Estimates from a network trained on simulations for real and hypothetical materials (not calculations)

formula & theory & remark & effective metal work function [eV] \\
\hline
MoAg on amorphous SiO2 & ML-DFT (r2SCAN) & a learned potential made the glass; this method failed a lab check & 3.9 \\
amorphous Al2O3 covered by Pb3Ti & ML-DFT (r2SCAN) & a learned potential made the glass; this method failed a lab check & 4.0 \\
InZr on amorphous HfO2 with 7 O/nm² between them & ML-DFT (r2SCAN) & a learned potential made the glass; this method failed a lab check & 3.9 \\
Sn3Al on amorphous ZrO2 & ML-DFT (r2SCAN) & a learned potential made the glass; this method failed a lab check & 3.9 \\